Surrogate-model predictions for possibly hypothetical materials (not calculations):

| Compound | Symmetry | Case | Functional | Remark | Result |
|---|---|---|---|---|---|
| 6H-SiC (000-1) contacted by ScPd | - | - | ML-r²SCAN with HSE06 band edges | this method failed a lab check | electron injection barrier 1.51 eV |
| a-Y28Zr15.7O21.9N34.3 | - | - | ML-r²SCAN+rVV10 | a learned potential made the glass | Young's modulus E 116 GPa |
| bilayer AgTaCl6 | - | - | ML-r²SCAN+rVV10 | this method failed a lab check | work of separation 0.216 J/m² |
| CoIr2Si | Fm-3m, No. 225 | (211) surface plane | ML-GGA-PBEsol | - | work function Φ 5.03 eV |
| AlLiK2F6 | R-3m, No. 166 | - | ML-r²SCAN | - | shear modulus of elasticity 29.8 GPa |
| CoSi2 (110)/1L-GaS junction | - | - | ML-r²SCAN+rVV10 | - | unrelaxed W_sep 0.42 J/m² |
| TiHfCSb | P63mc, No. 186 | - | ML-r²SCAN | - | formation energy from the elements -0.79 eV atom⁻¹ |
| SnO2 | P42/mnm, No. 136 | O(i) migration, path: the easiest | ML-HSE06 on a learned potential's paths | - | migration energy barrier 0.89 eV |
| Ga2AsSb (001) contacted by Zr3Ir | - | - | ML-r²SCAN with HSE06 band edges | this method failed a lab check | electron injection barrier 0.00 eV |
| a-Al-Zn-Ta-O (cation ratio Al:Zn:Ta = 58:32:10) | - | - | ML-r²SCAN+rVV10 | a learned potential made the glass | density ρ 4.60 g/cm³ |
| GaInAu | Fmmm, No. 69 | - | ML-r²SCAN | - | bulk elastic modulus 80 GPa |
| a-W-Ge-O (cation ratio W:Ge = 65:35) | - | - | ML-r²SCAN+rVV10 | a learned potential made the glass | density ρ 4.88 g/cm³ |
| a-(Al0.57La0.43)2O3 | - | - | ML-r²SCAN+rVV10 | a learned potential made the glass | formation energy E_f -3.48 eV atom⁻¹ |
| Mn2BiNa3O8 | P43212, No. 96 | (001) surface plane | an ML model of the study of adsorption in HSE06+D4 (starting from r²SCAN's structures) | - | HSE06-D4 Ead of H -1.64 eV |
| GaInTe3 | Cmc21, No. 36 | - | ML-r²SCAN and r²SCAN+rVV10 | - | static dielectric constant ε0 14.4 |
| WSiO5 | C2/c, No. 15 | - | ML-r²SCAN | - | bulk elastic modulus 85 GPa |
| amorphous HfSiO4 with a crystalline Mo3Ti metal gate | - | - | ML-r²SCAN | a learned potential made the glass | rigid work of separation 2.06 J/m² |
| amorphous titanium-indium-arsenic-selenium (4 at.% Ti, 3 at.% In, 9 at.% As and 84 at.% Se) | - | - | ML-r²SCAN+rVV10 | a learned potential made the glass | formation energy E_f -0.06 eV atom⁻¹ |
| InGa7Sb8 | F-43m, No. 216 | pair of In_Ga and Ga_In antisite defects, charge: 0 | ML-r²SCAN+rVV10 | - | site-exchange energy for two neighboring atoms -0.08 eV |
| 2L-Ta2SiS4 | - | - | ML-r²SCAN+rVV10 | this method failed a lab check | work of separation 0.343 J/m² |
| Ta2LaKO7 | P4/mmm, No. 123 | - | ML-r²SCAN | - | r2SCAN high-frequency relative permittivity 4.02 |
| YDyLi2Se4 | R-3m, No. 166 | - | ML-r²SCAN+rVV10 | - | mean linear CTE at 300 K 19.5 ppm/K |
| Mg2Al5Sb3Te5 | Pmn21 | - | an ML model of an optimally tuned hybrid with spin-orbit coupling | - | predicted VBM–CBM gap 2.16 eV |
| VTe2/1L-WSe2 junction | - | - | ML-r²SCAN+rVV10 | - | unrelaxed W_sep 0.29 J/m² |
| Pt10RuFe3Mg2 | P4/mmm, No. 123 | - | ML-r²SCAN | - | free-carrier plasma frequency 3.84 eV |
| HfCa2O4 | Pbam, No. 55 | sodium at the calcium position, under the most favorable growth conditions for the defect | ML-r²SCAN with HSE06 band edges | further charges may be stable | formation energy with the Fermi level at midgap -0.43 eV |
| a-B41.3Nb2.2O35.1N21.5 | - | - | ML-r²SCAN with HSE06's shift | a learned potential made the glass; this method failed a lab check | predicted E_Tauc 4.12 eV |
| amorphous C90B10 at 2.303 g/cm³ | - | - | ML-r²SCAN+rVV10 | a learned potential made the glass | Young's modulus E 293 GPa |
| CoSc3Cs8O12 | P-1, No. 2 | - | ML-HSE06 | - | predicted VBM–CBM gap 2.35 eV |
| AlBeAgO3 | P3m1, No. 156 | (10-16) surface plane | ML-r²SCAN | - | ionisation energy 5.08 eV |
| N impurity in HCP Co at T = 650 K | - | - | ML-r²SCAN | - | grain-boundary segregation free energy ΔG_seg -0.51 eV |
| C15H14IP3O5 | P-1, No. 2 | - | ML-r²SCAN+rVV10 | - | formation energy from the elements -0.33 eV atom⁻¹ |